Machine-learning estimates, not calculations

Task: estimate the ML-predicted DFT (r2SCAN) result for Mo migration by the interstitial mechanism in ZrO2 [P42/nmc] (tetragonal, charge +2).
Answer: migration barrier 1.85 eV

Q: What does ML-predicted DFT (r2SCAN) give for the Al–vacancy pair moving on the N sublattice in hexagonal TaN [P-6m2, hexagonal] (WC-type)?
A: The migration barrier is 5.03 eV.

Task: estimate the ML-predicted hybrid DFT (HSE06) result for a Si–In defect pair (Si$_{\mathrm{O}}$–In$_{\mathrm{Hf}}$) in polar orthorhombic HfO$_{2}$ [Pca2$_{1}$, orthorhombic] (remark: shallow levels aren't counted).
Answer: trap level E$_{t}$ − E$_{v}$ (3+/+) 3.04 eV

Task: estimate the ML-estimated hybrid DFT (HSE06) result for Ca on Ce's site next to Ge on Ce's site in cubic CeO2 (remark: shallow levels aren't counted).
Answer: trap depth E$_{c}$ − E$_{t}$ (2-/4-) 0.22 eV

Task: estimate the surrogate hybrid DFT (HSE06) result for interstitial Sb (Sb$_{\mathrm{i}}$) diffusion in AlAs (q=-1).
Answer: migration barrier 0.91 eV

Q: What does estimated hybrid DFT (HSE06) give for interstitial Fe next to interstitial Ni in hexagonal La2O3 [P-3m1]?
A: The E$_{bind}$ (positive = bound) for Fe$_{\mathrm{i}}^{+}$ + Ni$_{\mathrm{i}}^{+}$ ⇌ (Fe$_{\mathrm{i}}$-Ni$_{\mathrm{i}}$)$^{2+}$ is 0.17 eV.

Task: estimate the ML-hybrid DFT (HSE06) result for an O–Li defect pair (O$_{\mathrm{i}}$–Li$_{\mathrm{i}}$) in α-Al$_{2}$O$_{3}$.
Answer: E$_{bind}$ (positive = bound) for Li$_{\mathrm{i}}^{+}$ + O$_{\mathrm{i}}^{2-}$ ⇌ (Li$_{\mathrm{i}}$-O$_{\mathrm{i}}$)$^{-}$ 1.45 eV

Task: estimate the ML-predicted hybrid DFT (HSE06) result for a F–Cl defect pair (F$_{\mathrm{i}}$–Cl$_{\mathrm{i}}$) in monoclinic Ga$_{2}$O$_{3}$ (remark: shallow levels aren't counted).
Answer: trap level E$_{t}$ − E$_{v}$ (+/0) 0.89 eV